Predictions of a model fitted to DFT for known or invented materials

crystal  space group  functional  static electronic birefringence
TeOF2  Pnna  ML-r²SCAN+rVV10 shifted to the HSE06 gap  0.11
Rb2MoSe4  Pnma  ML-r²SCAN+rVV10 shifted to the HSE06 gap  0.06
CaSnCrO6  P42nm  ML-r²SCAN shifted to the HSE06 gap  0.07
C8H10BrPO  P-1  ML-r²SCAN+rVV10 shifted to the HSE06 gap  0.19
CaY2F8  Fmm2  ML-r²SCAN shifted to the HSE06 gap  0.014
MgAlO(AsO4)  C2/c  ML-r²SCAN shifted to the HSE06 gap  0.05
BeInAlF6  P312  ML-r²SCAN shifted to the HSE06 gap  0.009
CeBeAl2N4  Cmcm  ML-r²SCAN shifted to the HSE06 gap  0.14
CsK3(NO3)4  R32  ML-r²SCAN shifted to the HSE06 gap  0.18
(C12H14N2)Br2  Pnnm  ML-r²SCAN+rVV10 shifted to the HSE06 gap  0.3
V2(AmO4)(Am2O7)  P-1  ML-r²SCAN+U shifted to the HSE06 gap  0.24
Ba2CuSi2O7  P-421m  ML-r²SCAN shifted to the HSE06 gap  0.04
Na2SrMg(PO4)2  P-3  ML-r²SCAN shifted to the HSE06 gap  0.007
HgCaF4  I41md  ML-r²SCAN+U shifted to the HSE06 gap  0.022
Sm3(LuO3)Se3  P42/mcm  ML-r²SCAN shifted to the HSE06 gap  0.11
In4Nb2O11  P-1  ML-r²SCAN shifted to the HSE06 gap  0.08